Estimated by a model fitted to DFT

Compound	Method	Remark	W_sep [J m-2]
YRh2(111) deposited on SnTe(100)	ML-predicted r2SCAN+rVV10	this method failed a lab check: work of separation	2.7
V(110) deposited on Al(111)	ML-predicted r2SCAN+rVV10	-	4.2